Estimated by a model fitted to DFT

Within estimated HSE06 hybrid DFT, a Ni–P defect pair (Niᵢ–P_Te) in zinc-blende CdTe (F4̄3m) (remark: shallow levels aren't counted) is found to have a (0/-) acceptor level above the valence band of 0.85 eV.
Within ML-HSE06 hybrid DFT, a Mn–Ge defect pair (Mnᵢ–Ge_Si) in diamond cubic Si (remark: shallow levels aren't counted) is found to have a (+/0) donor level above the valence band of 1 eV.
A vacancy–La defect pair (VSe–LaW) in 2H-Se₂W was studied in surrogate HSE06 hybrid DFT (remark: shallow levels aren't counted), where its (+/0) donor level above the valence band equals 0.33 eV.
A Hf–Cl defect pair (HfMg–ClO) in MgO (Fm3̄m) was studied in ML-estimated HSE06 hybrid DFT (remark: shallow levels aren't counted), where its (3+/2+) triple donor level above the valence band equals 4.65 eV.
A Cl–Al defect pair (Clᵢ–Al_Sc) in cubic O₃Sc₂ was studied in ML-estimated HSE06 hybrid DFT (remark: shallow levels aren't counted), where its (0/-) acceptor level above the valence band equals 3.99 eV.
Within ML-HSE06 hybrid DFT, P on Mo's site next to Si on Mo's site in 2H-MoS2 (P63/mmc) (remark: shallow levels aren't counted) is found to have a (0/-) acceptor level above the valence band of 0.24 eV.
Mg on Hf's site next to Se on O's site in monoclinic HfO2 (P21/c) was studied in ML-predicted HSE06 hybrid DFT (remark: shallow levels aren't counted), where its (2+/0) transition level above the valence band equals 2.1 eV.
Within estimated HSE06 hybrid DFT, a S–Hf defect pair (SO–HfZn) in GaInO₄Zn (P2/m) (atomically ordered alloy) (remark: shallow levels aren't counted) is found to have a (4+/2+) transition level above the valence band of 0.61 eV.
A N–Cl defect pair (Nᵢ–Clᵢ) in 4H-CSi was studied in ML-estimated HSE06 hybrid DFT (remark: shallow levels aren't counted), where its (0/2-) transition level above the valence band equals 3.13 eV.
A Cu–vacancy defect pair (Cuᵢ–V_O) in α-quartz O₂Si (P3₂21) was studied in surrogate HSE06 hybrid DFT (remark: shallow levels aren't counted), where its (+/0) donor level above the valence band equals 5.53 eV.
Within estimated HSE06 hybrid DFT, an O–K defect pair (ON–KSi) in sinoite (N₂OSi₂) (remark: shallow levels aren't counted) is found to have a (-/2-) double acceptor level above the valence band of 2.3 eV.
Within surrogate HSE06 hybrid DFT, a Mn–Fe defect pair (Mnᵢ–Fe_In) in bixbyite In₂O₃ (remark: shallow levels aren't counted) is found to have a (4+/3+) transition level above the valence band of 0.36 eV.